## TmRbF4 (space group P3), temperature: 300
ML-DFT (r2SCAN) results
average LTC at 300 K excluding isotope scattering, from r2SCAN Boltzmann transport calculations: 2.04 W/m-K

## Cd2V2O7 (space group C2/m), at 300 K
ML-DFT (r2SCAN) results
lattice thermal conductivity without isotope scattering: 2.51 W/m-K

## HgK2Te (space group P4/mmm)
ML-r2SCAN+rVV10 results
average LTC at 300 K excluding isotope scattering, from r2SCAN Boltzmann transport calculations: 0.72 W/m-K

## MgSi11C11 (space group P3m1), temperature: 300
ML-DFT (r2SCAN) results
average LTC at 300 K excluding isotope scattering, from r2SCAN Boltzmann transport calculations: 149 W/m-K

## FeMnTaGe (space group F-43m), temperature: 300 K
ML-DFT (r2SCAN) results
lattice thermal conductivity without isotope scattering: 25.2 W/m-K

## N2H8S2O5 (space group Pnma), temperature: 300 K
ML-r2SCAN+rVV10 results
lattice thermal conductivity without isotope scattering: 1.61 W/m-K

## InZn2AsS2 (space group Pca21), temperature: 300
ML-r2SCAN+rVV10 results
average LTC at 300 K excluding isotope scattering, from r2SCAN Boltzmann transport calculations: 14.0 W/m-K

## Ba9Cu2H15Cl5 (space group Cmcm), at 300 K
ML-DFT (r2SCAN) results
lattice thermal conductivity without isotope scattering: 1.35 W/m-K

## Cu2AuPS4 (space group I-42m), temperature: 300
ML-r2SCAN+rVV10 results
average LTC at 300 K excluding isotope scattering, from r2SCAN Boltzmann transport calculations: 0.71 W/m-K

## HgZnTe2 (space group Pmn21), temperature: 300 K
ML-r2SCAN+rVV10 results
lattice thermal conductivity without isotope scattering: 1.00 W/m-K

## TiGe3O8 (space group P41212), temperature: 300 K
ML-DFT (r2SCAN) results
lattice thermal conductivity without isotope scattering: 8.3 W/m-K

## Ca8As2S5 (space group C2/m), temperature: 300 K
ML-DFT (r2SCAN) results
lattice thermal conductivity without isotope scattering: 3.5 W/m-K

## Tl2Rb5Cs5I12 (space group C2/m), temperature: 300 K
ML-r2SCAN+rVV10 results
lattice thermal conductivity without isotope scattering: 0.312 W/m-K

## InZn2PO2 (space group Imm2), temperature: 300
ML-r2SCAN+rVV10 results
average LTC at 300 K excluding isotope scattering, from r2SCAN Boltzmann transport calculations: 14.1 W/m-K

## Bi2NiIn3Rb3S10 (space group C2/c), temperature: 300
ML-r2SCAN+rVV10 results
average LTC at 300 K excluding isotope scattering, from r2SCAN Boltzmann transport calculations: 0.67 W/m-K

## Co5IrO8 (space group R-3m), at 300 K
ML-r2SCAN+U results
lattice thermal conductivity without isotope scattering: 44 W/m-K